Surrogate-model predictions for materials that may not exist

When ScNi$_3$ (space group F$\bar{4}$3m) is calculated with ML-r²SCAN, the bulk modulus is 166 GPa.
We ran ML-r²SCAN on ordered Sc$_3$BSe$_{5.25}$S$_{0.75}$ (space group C2/m) and found that its bulk modulus is 45.2 GPa.
We ran ML-r²SCAN on Dy2Ni2Be15 (space group R-3m) and found that its bulk modulus is 116 GPa.
We ran ML-r²SCAN+rVV10 on Ba2RhPt3Sb4 (space group P-4m2) and found that its bulk modulus is 98 GPa.